These calculated values have been blurred a little, so none is exact.

With approximate r2SCAN meta-GGA, the migration barrier (in all three dimensions) for O migration by the interstitial mechanism in YF3 (Pnma, orthorhombic, charge 0) is about 0.07 eV.
At the approximate r²SCAN+rVV10 with HSE06 band edges level, the valence offset (film less substrate) for selenium dioxide (100)/gallium phosphate (0001) is -0.8 eV.
Note on the Al0.25Ga0.75N/GaN(0001) heterojunction with an interfacial Sb_N defect (incorporated dose: 2.85x10^14 at/cm2): segregation energy (from the interior of Al0.25Ga0.75N) with approximate r2SCAN meta-GGA is about -0.5 eV.
Property: electron barrier from the lower sheet into the upper; system: a MoSTe/hafnium diselenide van der Waals heterostructure (remark: unreliable, as it has next to no gap); approximate r²SCAN+rVV10 with HSE06 band edges value: 1.40 eV.
With exchange and correlation described by approximate HSE06 hybrid DFT, the binding energy (positive if they attract) (Fermi level at mid-gap) for C on Ga's site next to Mn on Ga's site in wurtzite GaN (P63mc) is 0.68 eV.
Method: approximate r2SCAN meta-GGA; property: transition level above valence band (0/-1); structure: the vacancy-Sc pair (V_N–Sc_Al) in AlN; value: 2.8 eV.
Our approximate r²SCAN+rVV10 with HSE06 band edges estimate of the electron barrier for the nickel(II) sulfide (11-20)/Rb2CaH4(001) contact (remark: this method failed a lab check: a barrier's change between two metals on one substrate) is about 4.1 eV.
According to approximate HSE06 hybrid DFT, the migration barrier (along [0 1 0]) for Mg migration by the interstitial mechanism in InGaZnO4 (P2/m, ordered crystalline, charge +2) equals 0.99 eV.
The predicted work of separation for a ScNi2(111)/tantalum diboride (10-11) junction, using approximate r²SCAN+rVV10, is about 4.7 J/m².
System: Ge migration by the interstitial mechanism in LiTaO3 (R3c, rhombohedral, charge +4); functional: approximate r2SCAN meta-GGA; migration barrier (in all three dimensions): 2.76 eV.
Approximate r²SCAN+rVV10 predicts the work of separation for ruthenium(0001) on top of lanthanum scandate (010) (orthorhombic perovskite structure) (remark: this method failed a lab check: a work of adhesion's change between two substrates) to be about 2.2 J/m².
